Estimates, from a fitted model

For each compound: ML-estimated refractive index; ML-estimated formation enthalpy [eV/atom]
La1 Li1 Nb2 O7 2.2, -3.09
SrH2CClO3 (space group C2/m) 1.6, -1.81
Hf1 K1 N1 O4 1.7, -2.08
Ca2 Ge1 O8 Si2 1.7, -3.06
Sb2 Si1 Zn1 3.9, -0.06
chalcopyrite MgSnSb2 3.3, -0.21
Ag1 As2 O8 Ta1 1.9, -1.73
As4 B1 Cs3 Li3 Sm1 2.8, -0.75
Ca1 F4 H4 K2 O2 1.4, -2.35
B2 Ba1 Se8 Si2 2.5, -0.77
Ag1 Cs1 F4 1.5, -1.84
C1 Cl2 Fe2 O3 1.8, -1.37
CaNa2Mo2O8 1.8, -2.39
As14 Ga17 In3 P6 3.3, -0.43
F6 In1 Na1 Rb2 1.4, -3.01
Ir2 K2 Mo7 O30 Ru2 2.2, -1.72
Br1 Cu1 F1 2.1, -1.09
MgIn6S10 2.6, -0.85
C2 Cl9 Cs1 1.7, -0.67
Ag2 C4 N4 Zn1 1.7, 0.30
Ag3Bi0.04Sb0.96S3 3.0, -0.20
Ge5 H2 In1 K3 O14 1.6, -1.91
Al0.2085In1.8765S3 2.6, -0.81
Mg2H8S3N2O12 1.6, -1.45
Cl1 F4 Na1 1.4, -1.46
Fe2 Mo2 O9 (space group Pbcn) 2.1, -1.84
Cd0.38Sr0.248Ca0.062Ba0.31F2 1.5, -3.51
SrHgAs2S7 2.5, -0.54
Mo1 O5 S1 1.9, -1.60
O19 Rb2 Sm4 W4 2.1, -2.90
(NH4)2ZnCl4 1.6, -0.80
Cl2 O2 W1 (space group Cmcm) 2.0, -1.62